Machine-learning estimates for possibly hypothetical materials (not simulated directly)

- amorphous Si50Al44B6 oxide: ML-r2SCAN+rVV10 (remark: a learned potential made the glass) energy of formation -3.01 eV/atom
- amorphous In43Zn42Zr15 oxide: ML-r2SCAN+rVV10 (remark: a learned potential made the glass) energy of formation -2.03 eV/atom
- amorphous Fe81B15Co4: ML-r²SCAN (remark: a learned potential made the glass) energy of formation 0.05 eV/atom
- Si0.9Mg0.1O0.76N0.76 glass: ML-r2SCAN+rVV10 (remark: a learned potential made the glass) energy of formation -1.93 eV/atom
- Al2O3-Bi2O3 glass (45 mol% Bi2O3, balance Al2O3): ML-r2SCAN+rVV10 (remark: a learned potential made the glass) energy of formation -2.36 eV/atom
- SiO2-GeO2-MgO glass (molar ratio 51:29:20): ML-r2SCAN+rVV10 (remark: a learned potential made the glass) energy of formation -2.58 eV/atom
- glassy Ta75Ti19Ni6: ML-r²SCAN (remark: a learned potential made the glass) energy of formation 0.13 eV/atom
- Ga2O3-La2O3-WO3-SiO2 glass (molar ratio 23.4:22.6:40.9:13.1): ML-r2SCAN+rVV10 (remark: a learned potential made the glass) energy of formation -2.71 eV/atom
- Zn0.56Hf0.44O1.01N0.29 glass: ML-r2SCAN+rVV10 (remark: a learned potential made the glass) energy of formation -2.31 eV/atom
- amorphous Sr47Y36Hf17 oxide: ML-r2SCAN+rVV10 (remark: a learned potential made the glass) energy of formation -3.49 eV/atom
- amorphous Si56Mg38Nb6 oxynitride with 51% N: ML-r2SCAN+rVV10 (remark: a learned potential made the glass) energy of formation -2.00 eV/atom
- SiO2-Ga2O3-SnO2 glass (molar ratio 56.6:15.6:27.7): ML-r2SCAN+rVV10 (remark: a learned potential made the glass) energy of formation -2.37 eV/atom
- amorphous Al63Hf21Si12W4 oxide: ML-r2SCAN+rVV10 (remark: a learned potential made the glass) energy of formation -3.24 eV/atom
- amorphous Si62Sr38 oxide: ML-r2SCAN+rVV10 (remark: a learned potential made the glass) energy of formation -3.15 eV/atom
- BaO-doped SiO2 glass (3 mol% BaO): ML-r2SCAN+rVV10 (remark: a learned potential made the glass) energy of formation -2.99 eV/atom
- Al2O3-Y2O3-Nb2O5 glass (molar ratio 74:20:6): ML-r2SCAN+rVV10 (remark: a learned potential made the glass) energy of formation -3.34 eV/atom